Q: What does ML-r2SCAN+rVV10 give for TiN(001) on LiGaO2(100) (β-NaFeO2 structure) (remark: this method failed a lab check)?
A: The work of separation is 1.96 J/m².

Task: estimate the ML-r2SCAN+rVV10 result for Ti-terminated PbTiO$_3$ (100) with an Al$_3$Sc (111) overlayer (remark: this method failed a lab check).
Answer: work of separation 1.48 J/m²

Q: What does ML-r2SCAN+rVV10 give for V$_2$C (111) with an Al (001) overlayer (remark: this method failed a lab check)?
A: The work of separation is 3.20 J/m².

Task: estimate the ML-r2SCAN+rVV10 result for LaInO$_3$ (100) with a Pt (001) overlayer (remark: this method failed a lab check).
Answer: work of separation 1.88 J/m²

Q: What does ML-r2SCAN+rVV10 give for Sn-terminated Ti$_2$SnC (0001) with a Tl (0001) overlayer (remark: this method failed a lab check)?
A: The work of separation is 1.18 J/m².

Q: What does ML-r2SCAN+rVV10 give for MgWO$_4$ (010) with a Ti (0001) overlayer (remark: this method failed a lab check)?
A: The work of separation is 2.49 J/m².

Task: estimate the ML-r2SCAN+rVV10 result for MoO$_3$ (100) with a TiN (001) overlayer (remark: this method failed a lab check).
Answer: work of separation 1.51 J/m²

Q: What does ML-r2SCAN+rVV10 give for CeO$_2$ (110) with a Cr (110) overlayer (remark: this method failed a lab check)?
A: The work of separation is 2.49 J/m².

Q: What does ML-r2SCAN+rVV10 give for Mo$_5$Si$_3$ (101) with a Pd (111) overlayer (remark: this method failed a lab check)?
A: The work of separation is 4.38 J/m².

Q: What does ML-r2SCAN+rVV10 give for MoSi-terminated Mo$_3$Si (001) with an Os (0001) overlayer (remark: this method failed a lab check)?
A: The work of separation is 4.77 J/m².

Task: estimate the ML-r2SCAN+rVV10 result for β-silicon nitride-structured Si$_3$N$_4$ (0001) with a Cd (0001) overlayer (remark: this method failed a lab check).
Answer: work of separation 0.79 J/m²

Task: estimate the ML-r2SCAN+rVV10 result for WSi$_2$ (101) with a Zn (0001) overlayer (remark: this method failed a lab check).
Answer: work of separation 1.80 J/m²